Note: every value here is a machine-learned estimate of the named method's result; none was calculated or measured. Some random noise has been added.

With estimated HSE06, the full dissociation energy (cost of separating the cluster into a vacancy and individual dopants, all neutral) for a vacancy with one S and one Ga on neighbouring lattice sites in Si is 4.30 eV.
As for FeB-type TiSi(210) covered first with 10.3 atoms of S per square nanometre and then with CuAu(101) (remark: this method has passed no lab check, and failed one on pairs that react), the interfacial work of separation (both surfaces relaxed, impurity retained by the one that binds it more strongly) with estimated r2SCAN+rVV10 comes out at about 0.60 J/m².
Note that the estimated r2SCAN segregation energy for substitutional Sn at the plane of contact between Ir and Si(110) (remark: an idealized interface) is about -0.6 eV.
Applied to the Pt3In/Si(001) interface with an extra Li atom between lattice sites (remark: an idealized interface), estimated r2SCAN gives the dopant segregation energy (positive if the dopant prefers the semiconductor interior to every interface site) as -1.2 eV.
At the estimated r2SCAN+rVV10 level, the work of separation for an overlayer of Cu3Au(111) on rhombohedral trifluoride-type AlF3(10-10) with a sheet density of 8.3e14 S atoms per cm² at the buried interface (remark: this method failed a lab check: a work of adhesion's change between two substrates) is about 0.42 J/m2.
The estimated HSE06 data give the capture energy (drop in energy on adding one neutral interstitial to the neutral cluster) for an extra Li atom between lattice sites added to a vacant site bordered by one Mg in substitutional positions in Si as about 1.38 eV.
Method: estimated HSE06; property: pair dissociation energy (energy needed to split the neutral pair into isolated neutral defects); structure: the Se-on-P substitution directly beside S at a site normally held by P in InP; value: about 0.6 eV.
Checked the estimated r2SCAN work of separation (relaxed separated slabs minus the joined interface, per unit area, with the impurity on its preferred side) for a layer of Pt(111) on a substrate of Li2O(111) (antifluorite structure) with H at a dose of 9.5e14 cm^-2 sandwiched between them (remark: not checked against measurements) and got 0.94 J/m2.
